Estimates, from a fitted model

Columns: ML-estimated volume per atom [Å³]; ML-estimated θ_D [kelvins]; ML-estimated bulk modulus K [GPa]; ML-estimated total thermal conductivity [W/m·K]
monoclinic Ba2P7Br (P2_1/m) = 26.0, 231, 29, 1.51
Rb2BaCd2C8N8 = 22.8, 147, 15, 1.65
N12H6Se6 = 14.54, 199, 12, 3.06
Ca5S3 = 26.7, 354, 47, 8.3
Cd4SnS6 = 23.0, 222, 51, 1.47
Na2FeTa2H2O6 = 11.38, 379, 90, 1.91
YIn3C3 = 16.42, 392, 110, 9.0
GaH11AuC4IN2 = 12.43, 195, 12, 1.50